Machine-learning estimates, not calculations

Calculations on Pm-3n Nb3Te(111) on P63/mmc MoS2(0001) with estimated r²SCAN+rVV10 (remark: this method failed a lab check: work of separation) yield a work of interfacial separation of 1.32 J/m^2. Calculations on the hexagonal Sr (10-10)/monoclinic TaSe₃ (10-2) interface with estimated r²SCAN+rVV10 yield a work of interfacial separation of 2.03 J/m^2. Calculations on the hexagonal TaB₂ (10-12)/cubic Mo₃Si (100) interface with estimated r²SCAN+rVV10 yield a work of interfacial separation of 4.19 J/m^2. Calculations on the TiSi₂ (111) [Fddd]/NaCl-type ThGe (100) interface with estimated r²SCAN+rVV10 yield a work of interfacial separation of 1.87 J/m^2. Calculations on the CsCl-type YbIn (110)/B2 TbMg (111) interface with estimated r²SCAN+rVV10 yield a work of interfacial separation of 1.99 J/m^2. Calculations on the CrB-type TaB (010)/tetragonal InGaSb₂ (100) [zincblende (110)] interface with estimated r²SCAN+rVV10 (remark: this method failed a lab check: work of separation) yield a work of interfacial separation of 3.04 J/m^2. Calculations on the cubic TbHg (100)/rock-salt KF (100) interface with estimated r²SCAN+rVV10 (remark: this method failed a lab check: work of separation) yield a work of interfacial separation of 0.82 J/m^2. Calculations on the zinc-blende ZnTe (110)/cubic BAs (110) interface with estimated r²SCAN+rVV10 yield a work of interfacial separation of 0.7 J/m^2.